Surrogate-model predictions

| Compound | Symmetry | System | Method | Result |
|---|---|---|---|---|
| zinc-blende BAs | - | Si substituting for B immediately neighbouring one O atom in an interstitial position | surrogate HSE06 | binding energy for E_F pinned at the valence band's top 0.09 eV |
| wurtzite GaN | - | one Ti atom in place of a host Ga atom paired with a single S atom replacing N at nearest-neighbour distance | surrogate HSE06 | Fermi-level-dependent binding energy at mid-gap -0.55 eV |
| α-quartz SiO2 | - | nearest-neighbor pair of a lithium atom at an interstitial site and iron replacing a silicon atom | estimated HSE06 | binding energy (positive if they attract) (Fe_Si(-1) + Li_i(+1) → Fe_Si–Li_i(0)) 1.31 eV |
| wurtzite AlN | - | Na at an Al site paired with a Sc_Al substitution | ML-estimated HSE06 | charge-neutral pair binding energy 0.14 eV |
| HfO2 | Pca21 | F_O substitutional defect adjacent to P on the Hf sublattice | ML-HSE06 | energy gain upon F_O(-1) + P_Hf(-3) → F_O–P_Hf(-4) 1.44 eV |
| wurtzite BeO | - | K on Be's site next to interstitial H | ML-predicted HSE06 | pair binding energy at total charge +1 1.15 eV |
| ZrSiO4 | I41/amd | Hf_Si-In_Zr pair | ML-estimated HSE06 | binding energy (positive if they attract) (Fermi level at mid-gap) 0.1 eV |
| HfZrO4 | Pc | nearest-neighbour pair of Ge substituting for Hf and N at a site normally held by O, an ordered alloy | estimated HSE06 | pair binding energy (Ge_Hf(0) + N_O(+5) → Ge_Hf–N_O(+5)) 1.94 eV |
| hexagonal La2O3 | - | substitutional Al on the La sublattice next to a K interstitial | ML-estimated HSE06 | complex binding energy, Al_La(-1) + K_i(0) → Al_La–K_i(-1) 0.62 eV |
| bixbyite In2O3 | Ia-3 | Ca at a site normally held by In immediately neighbouring Al occupying one In site | estimated HSE06 | defect-pair binding energy for Al_In(0) + Ca_In(0) → Al_In–Ca_In(0) 0.44 eV |
| sinoite (Si2N2O) | - | single C atom replacing Si in the first coordination shell of substitutional As on the O site | ML-estimated HSE06 | binding energy at E_F = the valence band's top 2.27 eV |
| C | Fd-3m | H_i-K_i complex | ML-HSE06 | pair binding energy for a Fermi level at the valence band's top -0.56 eV |